A fitted model's guesses for known or invented materials (not simulated directly).

* Ba2Ir3Sr4Y (No. 115): ML-r2SCAN+rVV10 plasma frequency ω_p 2.16 eV
* AgAu4 (No. 12): ML-DFT (r2SCAN) plasma frequency ω_p 8.33 eV